Machine-learned estimates follow: all values approximate what the named method would give, and none is a calculation or measurement. Some random noise has been added.

For the Hf-on-Mo substitution next to Zr occupying one Mo site in 1L-MoS2, estimated HSE06 gives the binding energy (drop in energy from two distant neutral defects to one neutral pair) as 1.1 eV.
The estimated r²SCAN value of the dopant segregation energy (positive if the dopant prefers the semiconductor interior to every interface site) for one Cl atom in an interstitial position at the plane of contact between a-Lu0.8Nb0.2O1.7 and Ge(001) (remark: an idealized interface; a learned potential made the glass) is -3.6 eV.
The estimated HSE06 binding energy E_b (neutral pair from neutral constituents, positive = bound) for Si-site Ca adjacent to O-site P in orthorhombic Si2N2O (disilicon dinitride oxide) (Cmc2_1, orthorhombic) is about 2.0 eV.
The table lists the estimated HSE06 interstitial trapping energy (energy before capture minus energy after, neutral charge states throughout) for interstitial H attached to the vacancy-centred Te3V cluster in diamond cubic Si (Fd-3m) as about 2.8 eV.
For Cd(0001) bonded to CoSi(110) with H at an areal density of 4.9 nm^-2 in between (remark: this method has passed no lab check, and failed one on pairs that react), estimated r2SCAN+rVV10 gives the relaxed interfacial work of separation as 1.05 J/m^2.
In estimated r2SCAN+rVV10, the work of separation (relaxed separated slabs minus the joined interface, per unit area, with the impurity on its preferred side) associated with Mg(0001) on ZrC(001) with a sheet density of 1.4e15 O atoms per cm² trapped beneath the film (remark: this method has passed no lab check, and failed one on pairs that react) is about 0.4 J/m^2.
